Estimated by a model fitted to DFT

Task: estimate the ML-predicted r2SCAN+rVV10 result for an YGe₃ (010)/Ta₄AlC₃ (0001) junction.
Answer: work of separation W_sep 4.4 J/m²

Task: estimate the ML-predicted r2SCAN+rVV10 result for Pm-3m YZn(100) on Fm-3m Rh(100).
Answer: work of separation W_sep 4.5 J/m²

Task: estimate the ML-predicted r2SCAN+rVV10 result for Nb₂C (01−11) with a Re (0001) overlayer (remark: this method has passed no lab check, and failed one on pairs that react).
Answer: work of separation W_sep 4.5 J/m²

Task: estimate the ML-predicted r2SCAN+rVV10 result for a Ni₃C (11-23)/La₂BiO₂ (103) junction.
Answer: work of separation W_sep 2 J/m²